{"compound": "triclinic Ag1 S7 Sn1 Tb3", "space_group": "P-1, #2", "method": "ML-r2SCAN", "static dielectric constant": 16.4}
{"compound": "triclinic O1 S2 Se7 Zn10", "space_group": "P1, #1", "method": "ML-r2SCAN and r2SCAN+rVV10", "static dielectric constant": 9.8}
{"compound": "orthorhombic Al4 Mn2 O18 Ti5", "space_group": "Cccm, #66", "method": "ML-r2SCAN+U and HSE06", "static dielectric constant": 11.6}
{"compound": "TlGeCl3", "space_group": "Pnma", "method": "ML-r2SCAN and r2SCAN+rVV10", "static dielectric constant": 26.7}
{"compound": "SrAg2SiS4", "space_group": "I-42m", "method": "ML-r2SCAN", "static dielectric constant": 11.6}
{"compound": "cubic Ba3 Ge3 O12 Sc2", "space_group": "Ia-3d, #230", "method": "ML-r2SCAN", "static dielectric constant": 12.3}
{"compound": "hexagonal Rb6 S4 Zn1", "space_group": "P6_3mc, #186", "method": "ML-r2SCAN and r2SCAN+rVV10", "static dielectric constant": 7.1}
{"compound": "rhombohedral La3 O6 Tb1", "space_group": "R-3, #148", "method": "ML-r2SCAN", "static dielectric constant": 16.0}
{"compound": "monoclinic As1 Nb1 O3 Zr1", "space_group": "P2_1/c, #14", "method": "ML-HSE06", "static dielectric constant": 25.5}
{"compound": "triclinic Mn1 O4 Zn1", "space_group": "P-1, #2", "method": "ML-r2SCAN and HSE06", "static dielectric constant": 10.8}
{"compound": "monoclinic At1 Li6 P1 S5", "space_group": "Cc, #9", "method": "ML-r2SCAN and r2SCAN+rVV10", "static dielectric constant": 7.6}
{"compound": "CeSeF", "space_group": "P4/nmm", "method": "ML-r2SCAN+U and PBEsol+U", "static dielectric constant": 21.4}
{"compound": "orthorhombic Be1 Cs1 Gd1 Te3", "space_group": "Cmcm, #63", "method": "ML-r2SCAN and r2SCAN+rVV10", "static dielectric constant": 11.0}
{"compound": "triclinic H3 O6 P2 Rb1", "space_group": "P-1, #2", "method": "ML-r2SCAN", "static dielectric constant": 5.63}
{"compound": "triclinic O6 Sc2 Sn1 Zr1", "space_group": "P1, #1", "method": "ML-r2SCAN", "static dielectric constant": 27.2}
{"compound": "monoclinic Ca1 O4 Rb2 Th1", "space_group": "P2/m, #10", "method": "ML-r2SCAN and HSE06", "static dielectric constant": 16.0}
{"compound": "monoclinic Lu2 O6 S1", "space_group": "Pm, #6", "method": "ML-HSE06", "static dielectric constant": 11.5}
{"compound": "PbMgF4", "space_group": "Cmc21", "method": "ML-PBE0", "static dielectric constant": 23.0}
{"compound": "tetragonal Mo1 O5 Tl4", "space_group": "I4, #79", "method": "ML-r2SCAN+U", "static dielectric constant": 37.9}
{"compound": "monoclinic P2 Te3", "space_group": "P2_1/c, #14", "method": "ML-r2SCAN and r2SCAN+rVV10", "static dielectric constant": 15.1}
{"compound": "monoclinic Ga1 In1 O4 Ra1", "space_group": "P2_1, #4", "method": "ML-r2SCAN", "static dielectric constant": 11.4}
{"compound": "triclinic Ba1 Mg1 S3 Zn1", "space_group": "P1, #1", "method": "ML-r2SCAN and r2SCAN+rVV10", "static dielectric constant": 10.8}
{"compound": "CrVMoO7", "space_group": "P-1", "method": "ML-r2SCAN+U and HSE06", "static dielectric constant": 8.3}
{"compound": "tetragonal Co1 Mn1 O2", "space_group": "I-42d, #122", "method": "ML-r2SCAN+U and HSE06", "static dielectric constant": 9.2}
{"compound": "monoclinic Li2 Sn1 Te3", "space_group": "Cc, #9", "method": "ML-r2SCAN and r2SCAN+rVV10", "static dielectric constant": 9.3}
{"compound": "cubic Ir3 Mg1 Sb3 Zn1 Zr4", "space_group": "F-43m, #216", "method": "ML-r2SCAN", "static dielectric constant": 26.0}
{"compound": "trigonal Ba3 O8 Ti2 V1", "space_group": "P-3m1, #164", "method": "ML-r2SCAN+U and HSE06", "static dielectric constant": 17.3}
{"compound": "tetragonal Co1 Li1 Mg2 Mn2 O8", "space_group": "P4/nmm, #129", "method": "ML-r2SCAN+U and HSE06", "static dielectric constant": 10.6}
{"compound": "rhombohedral Br6 Cs3 Sm1", "space_group": "R-3, #148", "method": "ML-r2SCAN and r2SCAN+rVV10", "static dielectric constant": 5.76}
{"compound": "HoGaO3", "space_group": "P63cm", "method": "ML-r2SCAN+U and HSE06", "static dielectric constant": 12.1}
{"compound": "Pb2IClF2", "space_group": "P4/nmm", "method": "ML-r2SCAN and r2SCAN+rVV10", "static dielectric constant": 42.3}
{"compound": "Rb2PbCl4F2", "space_group": "C2/m", "method": "ML-r2SCAN and r2SCAN+rVV10", "static dielectric constant": 6.6}